Approximate values: calculated results with some random noise added.

The approximate HSE06 (Ansatz, unrelaxed) electron barrier height shift for sample 2 of the contact of amorphous Co0.50Si0.50 on silicon with Si replaced by P at plane 3, site 3 (4 Si neighbours) is -1.07 eV.
Method: approximate r2SCAN (Ansatz, unrelaxed); property: electron barrier height shift; structure: the B dopant in a void of the amorphous Ti0.50(Si,Ge)0.50 contact layer on Si0.5Ge0.5 (sample 3, site 2, no neighboring atoms); value: about 0.1 eV.
For the electron barrier height shift for Se substituting for Ge in plane 5 (site 3, 1 Ge and 3 Si neighbors) at the a-Ti0.33(Si,Ge)0.67/Si0.5Ge0.5 interface, sample 4, the approximate r2SCAN (Ansatz, on VASP's structure, cells: 2) value is about -0.76 eV.
Applied to Sb for Si in plane 2 (site 4, with 4 Si as neighbours) at a contact of amorphous Pt0.50Si0.50 on Si, sample 2, approximate HSE06 + SOC gives the electron barrier height shift as about -0.3 eV.
When the Si0.5Ge0.5/amorphous Ti0.62(Si,Ge)0.38 interface (sample 3) with Ga in place of Si at site 1 of layer 2 (neighboring atoms: 1 Ge and 3 Si) is treated with approximate r2SCAN (VASP, relaxed), the electron barrier height shift is about 0.1 eV.
Approximate r2SCAN (VASP, relaxed) puts the electron barrier height shift for sample 23 of the contact of amorphous Ti0.50Si0.50 on silicon with Si replaced by S at plane 2, site 1 (4 Si neighbours) at about -0.4 eV.
Approximate r2SCAN (VASP, relaxed) electron barrier height shift for Se for Ge in plane 1 (site 3, with 3 Ti, 2 Ge and 1 Si as neighbours) at a contact of amorphous Ti0.50(Si,Ge)0.50 on Si0.5Ge0.5, sample 2: 0.1 eV.
For the electron barrier height shift for C at film void site 1 (neighbors Ti ×3, Ge ×1) in a-Ti0.50Ge0.50/Ge contact stack sample #2, the approximate HSE06 + SOC value is about 0.05 eV.
The approximate HSE06 + SOC result for the electron barrier height shift of sample 2 of the contact of amorphous Ni0.50Si0.50 on silicon with Si replaced by P at plane 2, site 2 (4 Si neighbours) is -0.44 eV.
The predicted electron barrier height shift for the In dopant occupying Si site 1 in plane 1 of an amorphous Ti0.50Si0.50 contact to Si (1 Ti and 4 Si nearest neighbors, sample 10), using approximate r2SCAN (VASP, relaxed), is about -0.1 eV.
Result for interstitial Al in the amorphous film of an a-Ti0.50Si0.50/Si contact (site 1, 2 Ti and 6 Si neighbors, wide sample 3), approximate HSE06 (VASP, unrelaxed) level, electron barrier height shift: 0.00 eV.
